Estimated by a model fitted to DFT

- hafnium oxide (HfO2) (space group #29), defect pair of a Nb atom occupying a Hf lattice site and a N atom occupying an O lattice site: ML-estimated hybrid DFT (HSE06) complex binding energy for Fermi level at the host's own trapped hole's level (positive if bound) -0.62 eV
- 3C-silicon carbide, defect pair of a Ti atom occupying a Si lattice site and C on the Si site: estimated hybrid DFT (HSE06) complex binding energy for Fermi level at the valence band maximum (positive if bound) 0 eV
- wurtzite gallium nitride (space group #186), defect pair of a Zr atom occupying a Ga lattice site and a Hf atom occupying a Ga lattice site: ML-estimated hybrid DFT (HSE06) complex binding energy for Fermi level at the conduction band minimum (positive if bound) -0.19 eV